# Values estimated by a neural network for known or invented materials (not first-principles results)

1. GaGe metallic glass (atomic ratio Ga:Ge = 84:16): ML-r²SCAN+D3 (remark: a learned potential made the glass) energy of formation per atom -0.52 eV/atom
2. amorphous Si75Sc21Ti4 oxide: ML-r2SCAN (remark: a learned potential made the glass) energy of formation per atom -3.06 eV/atom
3. amorphous Si80Y20 oxynitride with 16% N: ML-r2SCAN (remark: a learned potential made the glass) energy of formation per atom -2.73 eV/atom
4. a-Ge28.8Sr8.6Ti1.6O44.6N16.5: ML-r2SCAN (remark: a learned potential made the glass) energy of formation per atom -1.90 eV/atom
5. amorphous Si80Y12Al8 oxide: ML-r2SCAN (remark: a learned potential made the glass) energy of formation per atom -3.03 eV/atom
6. a-Mg17.8Si11.3Ta8.7O62.2: ML-r2SCAN (remark: a learned potential made the glass) energy of formation per atom -2.95 eV/atom
7. a-GeSeS (atomic ratio Ge:Se:S = 21:24:55): ML-r²SCAN+D3 (remark: a learned potential made the glass) energy of formation per atom -0.14 eV/atom
8. a-GaGeSiSeS (atomic ratio Ga:Ge:Si:Se:S = 14:33:8:24:21): ML-r²SCAN+D3 (remark: a learned potential made the glass) energy of formation per atom -0.24 eV/atom
9. amorphous Si82Nd18 oxide: ML-r2SCAN (remark: a learned potential made the glass) energy of formation per atom -3.03 eV/atom
10. a-Si29.6Sr5.6O64.8: ML-r2SCAN (remark: a learned potential made the glass) energy of formation per atom -2.98 eV/atom
11. a-Al27.7Si9.2Mg1.5O61.5: ML-r2SCAN (remark: a learned potential made the glass) energy of formation per atom -3.06 eV/atom
12. a-GaGeSiSeS (atomic ratio Ga:Ge:Si:Se:S = 7:17:11:22:43): ML-r²SCAN+D3 (remark: a learned potential made the glass) energy of formation per atom -0.41 eV/atom
13. a-SiAsSbTe (atomic ratio Si:As:Sb:Te = 22:15:42:21): ML-r²SCAN+D3 (remark: a learned potential made the glass) energy of formation per atom 0.06 eV/atom
14. non-crystalline Ti/La-doped SiO$_2$ (6 cation % Ti and 4 cation % La): ML-r2SCAN (remark: a learned potential made the glass) energy of formation per atom -2.97 eV/atom
15. a-GeAsTeSe (atomic ratio Ge:As:Te:Se = 8:43:14:35): ML-r²SCAN+D3 (remark: a learned potential made the glass) energy of formation per atom 0.01 eV/atom
16. amorphous Ge30Si13As8Te27Se22: ML-r²SCAN+D3 (remark: a learned potential made the glass) energy of formation per atom -0.03 eV/atom
17. a-Mg22.8Si18.6O55.7N2.9: ML-r2SCAN (remark: a learned potential made the glass) energy of formation per atom -2.82 eV/atom
18. a-Sr18.6Si12Al10.7O58.7: ML-r2SCAN (remark: a learned potential made the glass) energy of formation per atom -3.19 eV/atom
19. Si-Sc-La-O glass (cation ratio Si:Sc:La = 52:28:20): ML-r2SCAN (remark: a learned potential made the glass) energy of formation per atom -3.31 eV/atom
20. a-SiAsSbTeSe (atomic ratio Si:As:Sb:Te:Se = 15:23:6:12:44): ML-r²SCAN+D3 (remark: a learned potential made the glass) energy of formation per atom -0.14 eV/atom
21. amorphous Al52Si28Y20 oxide: ML-r2SCAN (remark: a learned potential made the glass) energy of formation per atom -3.21 eV/atom
22. a-GeSiAsTe (atomic ratio Ge:Si:As:Te = 5:30:38:27): ML-r²SCAN+D3 (remark: a learned potential made the glass) energy of formation per atom 0.04 eV/atom
23. amorphous As26Ge17Si14Se43: ML-r²SCAN+D3 (remark: a learned potential made the glass) energy of formation per atom -0.13 eV/atom
24. a-Si29.2Mg11.9O35.9N23: ML-r2SCAN (remark: a learned potential made the glass) energy of formation per atom -2.13 eV/atom
25. a-Si29.2Al5.1Sc4.7O37.3N23.8: ML-r2SCAN (remark: a learned potential made the glass) energy of formation per atom -2.22 eV/atom
26. amorphous Al52Y39Si9 oxide: ML-r2SCAN (remark: a learned potential made the glass) energy of formation per atom -3.38 eV/atom
27. a-Si29.6Y2.7La1.7O65.9: ML-r2SCAN (remark: a learned potential made the glass) energy of formation per atom -3.02 eV/atom
28. amorphous Si45Al42Y7Sr6 oxide: ML-r2SCAN (remark: a learned potential made the glass) energy of formation per atom -3.10 eV/atom
29. a-Si22.1La10.3Y3.2O64.4: ML-r2SCAN (remark: a learned potential made the glass) energy of formation per atom -3.25 eV/atom
30. a-Ta15.4Si13.8Ti1.5O69.2: ML-r2SCAN (remark: a learned potential made the glass) energy of formation per atom -2.93 eV/atom
31. amorphous Se63Ta37 oxide: ML-r2SCAN (remark: a learned potential made the glass) energy of formation per atom -2.04 eV/atom
32. a-Si23.5Al8.7Ta5.7O37.2N24.8: ML-r2SCAN (remark: a learned potential made the glass) energy of formation per atom -2.12 eV/atom